# A fitted model's guesses for real and hypothetical materials (not simulated directly)

With ML-r2SCAN+rVV10, we obtain for Ag4ZrSe4 [P21/c] a mean electron effective mass of 0.31 electron masses.
With ML-r2SCAN+rVV10, we obtain for CaCl₂·2H₂O [C2/m] a mean electron effective mass of 0.46 electron masses.
Calculations on Rb₂Np₅Tl₂C₄O₁₀F₁₄ [P-1] with ML-DFT (r2SCAN) yield a mean electron effective mass of 36 electron masses.
Calculations on LaHfTaO₆ [Cm] with ML-DFT (r2SCAN) yield a mean electron effective mass of 2.54 electron masses.
Calculations on CsY(CO₃)₂ [C2/c] with ML-DFT (r2SCAN) yield a mean electron effective mass of 1.13 electron masses.
Calculations on Cs₂KMoBr₆ [Fm-3m] with ML-r2SCAN+U+rVV10 yield a mean electron effective mass of 1.06 electron masses.
Calculations on C8H5BrN2S [P-1] with ML-DFT (r2SCAN) yield a mean electron effective mass of 5.1 electron masses.
Calculations on Na₂SrThTe₄ [P2/m] with ML-r2SCAN+rVV10 yield a mean electron effective mass of 0.62 electron masses.
Calculations on FeSc(BO₃)₂ [R-3] with ML-r2SCAN+rVV10 yield a mean electron effective mass of 15.0 electron masses.
With ML-DFT (r2SCAN), we obtain for PbHf₂O₅ [Cmmm] a mean electron effective mass of 0.46 electron masses.
With ML-r2SCAN+U, we obtain for Ni2FeNbO6 [R3] a mean electron effective mass of 14.0 electron masses.
With ML-DFT (r2SCAN), we obtain for BeFe₂S₄ [I4/m] a mean electron effective mass of 2.27 electron masses.
With ML-DFT (r2SCAN), we obtain for In2SnMoO8 [Cmmm] a mean electron effective mass of 0.75 electron masses.
With ML-r2SCAN+rVV10, we obtain for TlKGeSeS₂ [C2/m] a mean electron effective mass of 0.91 electron masses.
Calculations on Li₅Sm₄C₄O₁₆F [I-4] with ML-DFT (r2SCAN) yield a mean electron effective mass of 2.51 electron masses.
Calculations on RbGaP₂ [P2₁] with ML-DFT (r2SCAN) yield a mean electron effective mass of 0.69 electron masses.
With ML-r2SCAN+U+rVV10, we obtain for NiPuBr₆ [P-31c] a mean electron effective mass of 18.7 electron masses.
Calculations on TlHf₂N₃ [P2₁/m] with ML-DFT (r2SCAN) yield a mean electron effective mass of 0.68 electron masses.
Calculations on AlGeO3 [P1] with ML-r2SCAN+U yield a mean electron effective mass of 0.84 electron masses.
Calculations on Ca₆TaNb₂W₃N₁₅ [P-1] with ML-DFT (r2SCAN) yield a mean electron effective mass of 1.19 electron masses.
Calculations on RaGeF₆ [R-3] with ML-DFT (r2SCAN) yield a mean electron effective mass of 0.55 electron masses.
Calculations on Ca₂ThSi₄Ge₄O₂₀ [Fd-3] with ML-DFT (r2SCAN) yield a mean electron effective mass of 0.44 electron masses.
Calculations on Rb3HgCl5 [I4/mcm] with ML-r2SCAN+rVV10 yield a mean electron effective mass of 0.72 electron masses.
Calculations on NbMn2O6 [P1] with ML-r2SCAN+U+rVV10 yield a mean electron effective mass of 2.51 electron masses.